1. amorphous iron-manganese-silicon (73 at.% Fe, 12 at.% Mn and 15 at.% Si): ML-r2SCAN meta-GGA (remark: a learned potential made the glass) density 7.0 g/cm³
2. a-Hf0.7Al0.3O1.85/monolayer MoTe2: ML-r2SCAN with hybrid band edges (remark: a learned potential made the glass; this method failed a lab check) electron barrier 1.8 eV
3. YIn/AlGaAs2(110): ML-r2SCAN with HSE06 band edges (remark: this method failed a lab check) electron barrier 0.7 eV
4. amorphous Hf26Si8.3Al5.1O29.1N31.5: ML-r2SCAN with HSE06's shift (remark: a learned potential made the glass; this method failed a lab check) estimated Tauc gap 3.6 eV